Values estimated by a neural network (not calculations).

According to ML-r²SCAN, Ca2Y2Ge5Pt3 [Immm] has a permittivity at 633 nm (ε1) of 3.3.
According to ML-r²SCAN+rVV10, Ac3AlSbO2F2 [Fm-3m] has a permittivity at 633 nm (ε1) of 6.0.
At the ML-r²SCAN level, ZnGaAl [P-6m2] shows a permittivity at 633 nm (ε1) of -49.8.
At the ML-r²SCAN level, CaBe2Ge2-type LaIr2Si2 shows a permittivity at 633 nm (ε1) of 1.1.
According to ML-r²SCAN, RuCuCdGa [Pmmm] has a permittivity at 633 nm (ε1) of 1.7.
According to ML-r²SCAN, ScMo3Ga2 [P-3m1] has a permittivity at 633 nm (ε1) of 5.0.
According to ML-r²SCAN, Mo2Mn5Pd [P-3m1] has a permittivity at 633 nm (ε1) of 2.0.
According to ML-r²SCAN, U3Fe2C5 [I4/mmm] has a permittivity at 633 nm (ε1) of 2.8.